Machine-learning estimates, not calculations

Compound  Method  Remark  Ideal work of separation [J/m2]
film of TbTe(100) on Ti8C5(01-12)  ML-predicted r²SCAN+rVV10  -  1.52
film of Y2C(10-14) on SrRuO3(010)  ML-predicted r²SCAN+rVV10  -  4.04
film of Mo5Si3(100) on TaNi3(010)  ML-predicted r²SCAN+rVV10  -  5.32
film of Hf(0001) on Ni3P(101)  ML-predicted r²SCAN+rVV10  -  4.71
film of NbAu2(10-11) on ZnSb2O6(100)  ML-predicted r²SCAN+rVV10  this method failed a lab check: work of separation  2.37
film of LaSb(100) on Ti2InN(10-10)  ML-predicted r²SCAN+rVV10  -  1.13
Pm-3m YbIn(110) on Fm-3m CaO(100)  ML-predicted r²SCAN+rVV10  this method failed a lab check: work of separation  0.8
I41/amd ScPO4(100) on P63/mmc Al5C3N(0001)  ML-predicted r²SCAN+rVV10  -  0.94
film of MgI2(0001) on LiI(110)  ML-predicted r²SCAN+rVV10  -  0.14
Fm-3m HoTe(100) on Cmcm Hf3AlN(001)  ML-predicted r²SCAN+rVV10  -  1.83
film of WN(10-10) on MgMoN2(0001)  ML-predicted r²SCAN+rVV10  this method failed a lab check: work of separation  2.29
film of Rh(100) on SrAg5(0001)  ML-predicted r²SCAN+rVV10  -  3.15